Surrogate-model predictions

| Compound | Symmetry | System | Method | Remark | Result |
|---|---|---|---|---|---|
| ZrSiO4 | I41/amd | Ge on Zr's site next to Mg on Zr's site | ML-predicted HSE06 | shallow levels aren't counted | donor ionization energy (+/0) 6 eV |
| wurtzite beryllium oxide | P63mc | K in an interstitial position next to C in an interstitial position | ML-estimated HSE06 | shallow levels aren't counted | charge-state transition level (0/-) under the CBM 4.1 eV |
| baddeleyite-type hafnium oxide | - | P on the O site next to N on the O site | surrogate HSE06 | shallow levels aren't counted | charge-state transition level (8+/6+) under the CBM 5.25 eV |
| IGZO | P2/m | Zr on the Zn site next to Ta on the Zn site, alloy with ordered site occupancy | surrogate HSE06 | shallow levels aren't counted | charge-state transition level (3+/2+) under the CBM 0.13 eV |
| HfSiO4 | I41/amd | C on O's site next to Sr on Hf's site | ML-predicted HSE06 | shallow levels aren't counted | charge-state transition level (4+/2+) under the CBM 5.16 eV |
| 2H-molybdenum disulfide | - | S self-interstitial next to Re on the Mo site | estimated HSE06 | shallow levels aren't counted | donor ionization energy (+/0) 0.61 eV |
| rhombohedral perovskite lanthanum aluminate | - | In on the La site next to Br on the O site | ML-estimated HSE06 | shallow levels aren't counted | charge-state transition level (+/-) under the CBM 0.03 eV |
| gallium arsenide | - | Te on the As site next to Ta on the Ga site | ML-estimated HSE06 | shallow levels aren't counted | charge-state transition level (3+/2+) under the CBM 1.22 eV |
| hexagonal La2O3 | P-3m1 | Fe on La's site next to Y on La's site | ML-predicted HSE06 | shallow levels aren't counted | donor ionization energy (+/0) 4.34 eV |
| β-gallium oxide | - | P on the Ga site next to In on the Ga site | ML-estimated HSE06 | shallow levels aren't counted | charge-state transition level (2+/0) under the CBM 0.51 eV |
| MgO | Fm-3m | interstitial Cu next to interstitial Li | surrogate HSE06 | shallow levels aren't counted | charge-state transition level (2+/0) under the CBM 1.25 eV |
| cuprite cuprous oxide | - | H in an interstitial position next to I on the O site | ML-HSE06 | shallow levels aren't counted | charge-state transition level (2+/+) under the CBM 1.66 eV |